At the ML-r2SCAN with HSE06 band edges level, Zr3Au on AlGaN2(0001) (remark: this method failed a lab check) shows a Schottky barrier Φn of 1.11 eV.
At the ML-r2SCAN+rVV10 with HSE06 band edges level, the orthorhombic platinum tetrafluoride (100)/rhombohedral thallium antimony telluride (10-14) heterointerface shows a valence-band edge of PtF4 above that of TlSbTe2 of -2.12 eV.
According to ML-RPBE, the (011) face of Li2GaSi2PtRh3 [No. 5] has a RPBE adsorption energy of CO of -1.51 eV.
At the ML-HSE06 hybrid DFT level, TlCuGe2Te3 [No. 8] shows an ε(0) of 74.
According to ML-r2SCAN+rVV10 with HSE06 band edges, Fd-3m YIr2(100) on C2/c Y2SiO5(11-1) (remark: this method failed a lab check) has a Schottky barrier Φn of 1.99 eV.
At the ML-r2SCAN meta-GGA level, Y4Mg18Ag14Pd9 [No. 187] shows an incompressibility of 77 GPa.
According to ML-r2SCAN+rVV10 with HSE06 band edges, the zirconium disulfide monolayer/bismuth(0001) interface (remark: this method failed a lab check) has a Schottky barrier Φn of 0.25 eV.
At the ML-r2SCAN meta-GGA level, Ga and Pd on each other's sites in YPdGa [Pnma] (charge: 0) shows a swap energy ΔE_swap for two nearby atoms of 0.72 eV.
According to ML-r2SCAN and r2SCAN+rVV10, Ca2SnTe4 [No. 62] has an ε(0) of 10.2.
According to ML-r2SCAN+rVV10, amorphous Sn0.71Mg0.16W0.13O1.97 (remark: a learned potential made the glass) has a ΔE_form of -1.96 eV per atom.
At the ML-r2SCAN meta-GGA level, CaYSi4N7 [P63mc] shows an incompressibility of 190 GPa.
According to ML-r2SCAN+rVV10, amorphous Ti38La36Ni26 oxide (remark: a learned potential made the glass) has a density ρ of 5.37 g/cm³.